Machine-learning estimates, not calculations

Within ML-predicted r²SCAN+rVV10, Sr(10-10)/Re(0001) is found to have an interface separation energy of 2.3 J/m².
Within ML-predicted r²SCAN+rVV10, cubic La(100)/ScSb(100) is found to have an interface separation energy of 1.7 J/m².
Within ML-predicted r²SCAN+rVV10, Y2BiO2(101)/ThN(100) is found to have an interface separation energy of 1.7 J/m².
Within ML-predicted r²SCAN+rVV10, monoclinic Al2O3(100)/rhombohedral BaTiO3(11-20) is found to have an interface separation energy of 1 J/m².
Nd2O2Se(01-11)/Si(100) was studied in ML-predicted r²SCAN+rVV10, where its interface separation energy equals 1.2 J/m².
Fd-3m YRh2(111) on Pm-3m TiIr3(111) was studied in ML-predicted r²SCAN+rVV10, where its interface separation energy equals 4.1 J/m².
R-3m MgCN2(11-20) on P42/mnm ZnSb2O6(100) was studied in ML-predicted r²SCAN+rVV10, where its interface separation energy equals 0.9 J/m².
Within ML-predicted r²SCAN+rVV10, NbC(100)/Nb2C(100) is found to have an interface separation energy of 3.4 J/m².